Note: every value here is a machine-learned estimate of the named method's result; none was calculated or measured. Some random noise has been added.

ML-predicted r2SCAN | the Lu/Si(110) heterointerface hosting an interstitial Zr atom (remark: an idealized interface) | energy of segregation (dopant at the optimal interface site minus dopant in the semiconductor) | -1.77 eV
Within the ML-predicted r2SCAN+rVV10 approximation, the relaxed separation energy per unit area for B-ended aluminium diboride-type TaB2(0001) covered first with Cl at 3.5 atoms per nm² and then with Ag(111) (remark: this method has passed no lab check, and failed one on pairs that react) takes the value 0.85 J/m².
Estimated relaxed separation work (lower of the values for leaving the impurity on the film or on the substrate) for Mg(0001) bonded to FeB-type TiB(210) with 10.2 C atoms per square nanometre in between (remark: this method has passed no lab check, and failed one on pairs that react) (ML-predicted r2SCAN+rVV10): 1.9 J/m2.
Question: For Be occupying one Si site and one F atom in place of a host O atom side by side in hafnon, HfSiO4, what is the pair binding energy (neutral charge states, negative if unbound) in ML-predicted HSE06? Answer: 6.88 eV.
Method: ML-predicted r2SCAN; property: best-site segregation energy; structure: an extra Ru atom between lattice sites at the interface of amorphous Zr0.9Al0.1O1.95 on Si(001) (remark: an idealized interface; a learned potential made the glass); value: -0.3 eV.
In this work, the defect-defect binding energy for the nearest-neighbour configuration of one Li atom in an interstitial position and Mo at an interstitial site in zircon, ZrSiO4 (remark: all defects neutral) at the ML-predicted HSE06 level is 0.4 eV.
As for the Zn interstitial where ScCu (relaxed from COD 1523972) meets Si(001) (remark: an idealized interface), the segregation energy (final minus initial energy as the dopant leaves the semiconductor interior for the best interface site) with ML-predicted r2SCAN comes out at about -1.7 eV.
ML-predicted r2SCAN+rVV10 | Zn(0001) bonded to V-ended A15-type V3Si(111) with a sheet density of 7.9e14 Zr atoms per cm² in between (remark: this method has passed no lab check, and failed one on pairs that react) | work of separation (relaxed, with the impurity staying on whichever surface gives the lower energy) | about 3.04 J/m2
Checked the ML-predicted r2SCAN relaxed separation work (lower of the values for leaving the impurity on the film or on the substrate) for Au(001) in contact with Pd2Si(0001) (Fe2P structure) across an interface containing an amount of Mg equivalent to 1.15 ML (remark: not checked against measurements) and got 2.23 J/m2.
The ML-predicted r2SCAN segregation energy (energy change on moving the dopant from inside the semiconductor to its most stable interface site) for the N interstitial at the interface between Sc3Si5 and SiGe(110) (remark: an idealized interface) is -3.1 eV.
The trap binding energy (last interstitial only, all species neutral, positive if trapped) that ML-predicted HSE06 assigns to a vacancy with three C on neighbouring lattice sites in Si (Fd-3m) after capturing an interstitial Cl atom is 4.79 eV.
Note on the Sb-on-Ge substitution immediately neighbouring Y at a site normally held by Ge in SiGe, ordered as zinc blende (the real alloy is random): neutral complex binding energy with ML-predicted HSE06 is 1.30 eV.
As for Pd substituting for Ge and the Ca_Si substitutional defect side by side in SiGe (F-43m), the binding energy (separated minus paired, all defects neutral) with ML-predicted HSE06 comes out at 1.80 eV.
The entry for one S atom in an interstitial position trapped by a vacancy whose nearest neighbours include four Te in Ge (Fd-3m) records the ML-predicted HSE06 trapping energy (energy released when the neutral cluster binds one more neutral interstitial) as about 0.6 eV.
In the case of an interface holding 8.6 atoms of S per square nanometre between Mo(110) and CoSi(110) (FeSi structure) (remark: not checked against measurements), the relaxed adhesion energy (work per area to split the interface, minimized over which surface keeps the impurity) from ML-predicted r2SCAN is 0.27 J/m².
